Estimated by a model fitted to DFT

Formula, Case, Method, Result
4H-SiC, Cl on C's site next to Ta on Si's site, ML-HSE06, "complex binding energy, Cl_C(+1) + Ta_Si(0) → Cl_C–Ta_Si(+1) 1.7 eV"
cubic AlAs, Ca replacing an Al atom next to N on the As site, ML-estimated HSE06, binding energy (positive if they attract) (Ca_Al(0) + N_As(0) → Ca_Al–N_As(0)) 0.87 eV